crystalline TiZrC2 deposited on a-HfO2
functional: ML-r2SCAN
remark: a learned potential made the glass; this method failed a lab check
metal gate effective work function: 4.69 eV

Ir3Y deposited on a-ZrO2
functional: ML-r2SCAN
remark: a learned potential made the glass; this method failed a lab check
metal gate effective work function: 4.04 eV

Ti3Ag on amorphous HfO2
functional: ML-r2SCAN
remark: a learned potential made the glass; this method failed a lab check
metal gate effective work function: 3.58 eV

Cr3Ag deposited on a-ZrO2, with 4.5 O/nm² at the interface
functional: ML-r2SCAN
remark: a learned potential made the glass; this method failed a lab check
metal gate effective work function: 4.31 eV

crystalline Sr3TiC4 deposited on a-ZrO2
functional: ML-r2SCAN
remark: a learned potential made the glass; this method failed a lab check
metal gate effective work function: 3.56 eV

Al3Sb on amorphous Al2O3
functional: ML-r2SCAN
remark: a learned potential made the glass; this method failed a lab check
metal gate effective work function: 3.66 eV

Pt3Ru deposited on a-HfO2, with 2 O/nm² at the interface
functional: ML-r2SCAN
remark: a learned potential made the glass; this method failed a lab check
metal gate effective work function: 5.33 eV

LaNi deposited on a-HfO2
functional: ML-r2SCAN
remark: a learned potential made the glass; this method failed a lab check
metal gate effective work function: 3.33 eV